Estimates for ideal, clean interfaces

Within ML-r2SCAN+rVV10, TaAs(103) [I4₁md] on top of AlGaAs₂(100) [P-4m2] [zincblende (110)] (remark: this method failed a lab check: work of separation) is found to have an ideal work of separation of 0.89 J m-2. TaP(001) [I4₁md] on top of NbRh₃(100) [Pm-3m] was studied in ML-r2SCAN+rVV10, where its ideal work of separation equals 5.12 J m-2. Within ML-r2SCAN+rVV10, TiAl₃(001) [I4/mmm] on top of Co(110) [Fm-3m] is found to have an ideal work of separation of 4.3 J m-2. SiO₂(01-11) [P3₂21] on top of CdS(110) [F-43m] was studied in ML-r2SCAN+rVV10, where its ideal work of separation equals 0.67 J m-2.